Neural-network predictions for real and hypothetical materials.

With ML-HSE, we obtain for rhombohedral F6 Li1 Nb1 [#148] a predicted energy gap of 7.72 eV.